Machine-learning estimates, not calculations

When rhenium at the hafnium position adjacent to tungsten at the hafnium position in monoclinic HfO2 is calculated with surrogate DFT-HSE06 (remark: shallow levels aren't counted), the charge-state transition level (3+/2+) under the CBM is 3.1 eV. We ran surrogate DFT-HSE06 on magnesium at the aluminum position adjacent to selenium at the oxygen position in theta-Al2O3 and found that its binding energy Eb for Mg_Al^- + Se_O^+ -> (Mg_Al–Se_O)^0 (> 0 is attractive) is 0.95 eV. We ran ML-predicted DFT-HSE06 on chlorine at the carbon position adjacent to fluorine at the silicon position in 4H-SiC (remark: shallow levels aren't counted) and found that its charge-state transition level (3+/2+) referenced to the VBM is 0.36 eV. When beryllium at the boron position adjacent to calcium at the boron position in c-BN is calculated with ML-predicted DFT-HSE06, the binding energy Eb for Be_B^- + Ca_B^- -> (Be_B–Ca_B)^2- (> 0 is attractive) is -0.99 eV.